Approximate values: calculated results with some random noise added.

The approximate r2SCAN+rVV10 with HSE06 band edges prediction for the hole barrier from LiC into NaErS$_{2}$ of Immm LiC(101) on R-3m NaErS2(10-14) (remark: 4f levels left out) is about -1.30 eV.
The hole barrier from ZnSe into InGaO$_{3}$ that approximate r2SCAN+rVV10 with HSE06 band edges assigns to a cubic ZnSe(110)/hexagonal InGaO$_{3}$(11$\bar{2}$0) junction is about 1.55 eV.
If you need the hole barrier from SnTe into As$_{2}$Te$_{3}$ for a cubic SnTe(100)/monoclinic As$_{2}$Te$_{3}$(201) junction, approximate r2SCAN+rVV10 with HSE06 band edges gives about 1.31 eV.
For P42/nmc HfO2(100) on Pnma NaMgF3(010), the hole barrier from HfO$_{2}$ into NaMgF$_{3}$ at the approximate r2SCAN+rVV10 with HSE06 band edges level of theory is 2.53 eV.
Property: hole barrier from Bi$_{2}$Al$_{4}$O$_{9}$ into Ca$_{3}$PN; system: a mullite-type Bi$_{2}$Al$_{4}$O$_{9}$(100)/cubic antiperovskite Ca$_{3}$PN(110) junction; approximate r2SCAN+rVV10 with HSE06 band edges value: about -3.38 eV.
System: R-3m AgInO2(01-12) on F-43m BP(110); functional: approximate r2SCAN+rVV10 with HSE06 band edges; hole barrier from AgInO$_{2}$ into BP: -1.0 eV.
The approximate r2SCAN+rVV10 with HSE06 band edges prediction for the hole barrier from AlWO$_{4}$ into MoS$_{2}$ of a monoclinic AlWO$_{4}$(20$\bar{1}$)/hexagonal MoS$_{2}$(0001) junction is -1.3 eV.
